These calculated values have been blurred a little, so none is exact

approximate HSE gives Nb on Hf's site next to interstitial F in monoclinic HfO2 [P21/c] (remark: Nb_Hf–F_i can rearrange into a lower defect) a (+1/0) level relative to the valence band maximum of 1 eV.
approximate HSE predicts that a zinc–beryllium defect pair (Zn_Ga–Be_i) in alpha-GaN has an E_bind for Fermi level at the conduction band minimum (energy cost of separating the pair) of 1.25 eV.
approximate HSE predicts that a carbon–silicon defect pair (C_N–Si_Al) in wurtzite AlN has an E_bind for Fermi level at the conduction band minimum (energy cost of separating the pair) of 1.27 eV.
approximate HSE gives a nitrogen–silicon defect pair (N_O–Si_Sc) in bixbyite O3Sc2 (remark: N_O–Si_Sc(+6) may not be converged; the host may rearrange around N_O–Si_Sc(+6)) an E_bind for Fermi level at the host's own trapped hole's level (energy cost of separating the pair) of 1.12 eV.
approximate HSE predicts that Hf on La's site next to Hf on La's site in hexagonal La2O3 [P-3m1] has an E_bind for Fermi level at the host's own trapped hole's level (energy cost of separating the pair) of -0.04 eV.
approximate r²SCAN predicts that tantalum diffusing interstitially in monoclinic O2Zr (5+ charge state) (remark: The lowest form's or the saddle's largest moves, in the smaller cell and then in HSE06, add up to over 0.8 Å, so HSE06's value is less sure) has an energy barrier for migration along [1 0 1] of 1.87 eV.
approximate HSE gives a carbon–sulfur defect pair (C_B–S_N) in cubic BN (remark: C_B–S_N(0) can rearrange into a lower defect; C_B–S_N can rearrange into a lower defect) a (+1/0) level relative to the valence band maximum of 4.45 eV.
approximate HSE predicts that an aluminum–sulfur defect pair (Al_Si–S_O) in α-quartz O2Si [P3221] has an E_bind for (Al_Si–S_O)^{+1} formed from Al_Si^{0} + S_O^{+1} (energy cost of separating the pair) of 2.39 eV.
approximate HSE gives Ta on Hf's site next to interstitial O in HfZrO4 [Pc] (an ordered alloy) (remark: the host may rearrange around Ta_Hf–O_i(+3); the host may rearrange around O_i(+2)) an E_bind for (Ta_Hf–O_i)^{+3} formed from Ta_Hf^{+1} + O_i^{+2} (energy cost of separating the pair) of -0.45 eV.
approximate HSE gives a zinc–vacancy defect pair (Zn_Ga–V_Ga) in CuAu-type As2GaIn (ordered mixed crystal) (remark: Zn_Ga–v_Ga(-1) can rearrange into a lower defect; Zn_Ga–v_Ga can rearrange into a lower defect; v_Ga can rearrange into a lower defect) an E_bind for (Zn_Ga–V_Ga)^{-1} formed from Zn_Ga^{-1} + V_Ga^{-1} + h⁺ (energy cost of separating the pair) of -0.24 eV.
approximate HSE predicts that La on Hf's site next to La on Hf's site in HfSiO4 [I41/amd] has an E_bind for (La_Hf–La_Hf)^{-1} formed from La_Hf^{-1} + La_Hf^{0} (energy cost of separating the pair) of -0.2 eV.
approximate r²SCAN predicts that nickel diffusing interstitially in anatase O2Ti (2+ charge state, unpaired electrons: 2) has a barrier to long-range migration in three dimensions of 0.87 eV.
approximate HSE gives an arsenic–arsenic defect pair (As_Si–As_Si) in diamond cubic Si [Fd-3m] an E_bind for (As_Si–As_Si)^{+2} formed from As_Si^{+1} + As_Si^{+1} (energy cost of separating the pair) of -1.01 eV.
approximate HSE predicts that N on O's site next to Na on Zn's site in wurtzite ZnO [P63mc] (remark: N_O–Na_Zn(+4) may not be converged; the host may rearrange around N_O(+3); a level of Na_Zn may be missing) has an E_bind for Fermi level at the valence band maximum (energy cost of separating the pair) of 3.09 eV.
approximate r²SCAN gives the zirconium–vacancy pair moving on the molybdenum sublattice in bcc Mo a barrier to long-range migration in three dimensions of 1.89 eV.
approximate HSE predicts that F on O's site next to a vacancy of Al in α-Al2O3 [R-3c] (remark: v_Al can rearrange into a lower defect) has an E_bind for neutral defects (energy cost of separating the pair) of 8.03 eV.
approximate HSE predicts that Be on C's site next to O on C's site in C [Fd-3m] has a (+1/0) level relative to the valence band maximum of 0.49 eV.
approximate HSE gives a phosphorus–fluorine defect pair (P_Ge–F_i) in zinc-blende GeSi (ordered mixed crystal) (remark: F_i can rearrange into a lower defect) an E_bind for (P_Ge–F_i)^{0} formed from P_Ge^{+1} + F_i^{-1} (energy cost of separating the pair) of 0.82 eV.
approximate HSE gives an oxygen vacancy (V_O) in beta-Ga2O3 a (+2/0) level's depth below the conduction band minimum of 1.14 eV.
approximate HSE gives nickel diffusing interstitially in zircon-type O4SiZr (2+ charge state, unpaired electrons: 2) an energy barrier for migration along [0 0 1] of 0.51 eV.
approximate r²SCAN predicts that antimony diffusing interstitially in ordered crystalline GaInO4Zn (5+ charge state) (remark: In r2SCAN a form with the displaced host atom further from the guest, or the host further rearranged, lies up to 0.8 eV below the lowest compact form; The lowest form's or the saddle's largest moves, in the smaller cell and then in HSE06, add up to over 0.8 Å, so HSE06's value is less sure) has an energy barrier for migration along [0 1 0] of 2.19 eV.
approximate HSE gives a magnesium–hydrogen defect pair (Mg_Cu–H_i) in Cu2O [Pn-3m] (remark: the host may rearrange around Mg_Cu–H_i(+1)) an E_bind for (Mg_Cu–H_i)^{+1} formed from Mg_Cu^{+1} + H_i^{0} (energy cost of separating the pair) of 0.32 eV.
approximate HSE predicts that a molybdenum–silicon defect pair (Mo_In–Si_In) in c-In2O3 has an E_bind for (Mo_In–Si_In)^{+4} formed from Mo_In^{+3} + Si_In^{+1} (energy cost of separating the pair) of -0.61 eV.
approximate HSE predicts that a silicon–silicon defect pair (Si_As–Si_As) in zinc-blende AsGa [F-43m] has a (0/-1) level relative to the valence band maximum of 0.6 eV.
approximate HSE gives a hydrogen–hydrogen defect pair (H_i–H_i) in rutile GeO2 (remark: at or just beyond a band edge in HSE06) a (+2/0) level relative to the valence band maximum of 4.15 eV.
approximate HSE predicts that a nitrogen interstitial (N_i) in 4H-CSi (remark: N_i can rearrange into a lower defect) has a (0/-1) level's depth below the conduction band minimum of 0.91 eV.
approximate HSE gives an oxygen–rhenium defect pair (O_S–Re_Mo) in 2H-MoS2 [P63/mmc] a (+1/0) level relative to the valence band maximum of 0.99 eV.
approximate HSE gives a magnesium–magnesium defect pair (Mg_Ga–Mg_Ga) in zinc-blende GaP [F-43m] an E_bind for (Mg_Ga–Mg_Ga)^{-2} formed from Mg_Ga^{-1} + Mg_Ga^{-1} (energy cost of separating the pair) of -0.29 eV.
approximate r²SCAN predicts that the iron–vacancy pair moving on the boron sublattice in zinc-blende AsB (3- charge state, unpaired electrons: 1) (remark: If the spin changes on the way, to 3 unpaired electrons, the barrier in r2SCAN could be as low as 2.51 eV; In HSE06 the form with 3 unpaired electrons is 0.38 eV lower, and its own barrier is 2.86 eV; In r2SCAN, in the smaller cell, this record's own spin lies at only 2.30 eV at the highest saddle of the path with 3 unpaired electrons) has a barrier to long-range migration in three dimensions of 2.97 eV.
approximate r²SCAN predicts that gold diffusing interstitially in zinc-blende SeZn (1+ charge state) has a barrier to long-range migration in three dimensions of 0.45 eV.
approximate HSE gives a phosphorus–zinc defect pair (P_In–Zn_In) in cubic InP [F-43m] an E_bind for (P_In–Zn_In)^{-1} formed from P_In^{0} + Zn_In^{-1} (energy cost of separating the pair) of 0.07 eV.
approximate HSE predicts that O on N's site next to Si on N's site in beta-Si3N4 [P63/m] has a (-1/-2) level relative to the valence band maximum of 4.52 eV.